Output of a DFT surrogate for possibly hypothetical materials (not first-principles results).

Calculations on a-Zr₀.₈₆Hf₀.₁₄O₂ with ML-r²SCAN+rVV10 (remark: a learned potential made the glass) yield an energy of formation of -3.68 eV atom⁻¹.

Calculations on Fe₆₂P₂₀Sc₁₂C₆ amorphous alloy with ML-DFT (r2SCAN) (remark: a learned potential made the glass) yield an energy of formation of -0.23 eV atom⁻¹.

Calculations on Fe₈₁B₁₆Al₃ amorphous alloy with ML-DFT (r2SCAN) (remark: a learned potential made the glass) yield an energy of formation of 0.04 eV atom⁻¹.

With ML-r²SCAN+rVV10, we obtain for amorphous Si25Te75 (remark: a learned potential made the glass) an energy of formation of 0.05 eV atom⁻¹.

Calculations on a-Si₀.₉₆Ba₀.₀₄O₀.₅₇N₀.₉₃ with ML-r²SCAN+rVV10 (remark: a learned potential made the glass) yield an energy of formation of -1.71 eV atom⁻¹.

Calculations on a-Al₂O₃-TiO₂-HfO₂-MgO (25 mol% Al₂O₃, 21.2 mol% HfO₂ and 15 mol% MgO, balance TiO₂) with ML-r²SCAN+rVV10 (remark: a learned potential made the glass) yield an energy of formation of -3.32 eV atom⁻¹.

Calculations on amorphous Si43La32Al21B4 oxide with ML-r²SCAN+rVV10 (remark: a learned potential made the glass) yield an energy of formation of -3.30 eV atom⁻¹.

Calculations on a-Sb₄₇S₂₇Hf₂₆ with ML-r²SCAN+rVV10 (remark: a learned potential made the glass) yield an energy of formation of -0.60 eV atom⁻¹.